Values estimated by a neural network for real and hypothetical materials.

Calculations on rhombohedral Sc3Pd4Ni (space group R-3m) with ML-r2SCAN yield a predicted band-gap energy of 0.0 eV.